Estimates, from a fitted model

# ML-estimated enthalpy of formation ΔH_f [eV per atom]
Ag0.368Cu0.552Hg2.07S4: -0.19
Li2CuS2: -0.98
TbTe13: -0.21
calcium dioxide: -2.26
Ir2Sn (space group No. 62): -0.13
Ga2NaP5O16: -2.47
Cs4K2Al2ClF11: -3.37
Ho4Yb6Si6O27: -3.64
SmGd3P4: -1.71
NbAl0.91Cu1.09: -0.31
RhO5: -0.32
Hf2Bi18S27: -0.48
GdKRb2Cl6: -2.43
SSi: -0.59
SiTi2O6: -3.22
K2Rb3FeMo4O16: -2.11